Q: What does ML-r2SCAN+rVV10 give for Ti₆ScSbAsN₅ (space group R3m)?
A: The ΔEf is -1.7 eV per atom.

Q: What does ML-r2SCAN+rVV10 give for ReCs₂I₂Br₄ (space group I4/mmm)?
A: The ΔEf is -1.2 eV per atom.

Task: estimate the ML-r2SCAN+rVV10 result for FeCa₄O₆ (space group R3̄c).
Answer: ΔEf -2.8 eV per atom

Q: What does ML-r2SCAN give for Au₄Pd₁₃Cr₃Mn₂ (space group I4/mmm)?
A: The ΔEf is -0.2 eV per atom.